{"compound": "La-Mg-Ag compound La2MgAg", "space_group": "P4/mmm", "method": "ML-r2SCAN meta-GGA", "Young's modulus [GPa]": 47}
{"compound": "SrO(100) (Fm-3m) on top of Si(111) (Fd-3m), coincidence cell 2", "method": "ML-r²SCAN+rVV10", "closest atomic contact across the interface [Å]": 1.7}
{"compound": "CsNa2Si3Rh3S12", "space_group": "R3", "method": "ML-HSE06 hybrid DFT", "electronic polarizability [Å³ per formula unit]": 64}
{"compound": "tantalum platinum sulfide TaPtS5", "space_group": "Cmcm", "method": "ML-r²SCAN+rVV10", "mean imaginary part of the interband dielectric function from 800 to 2500 nm": 10}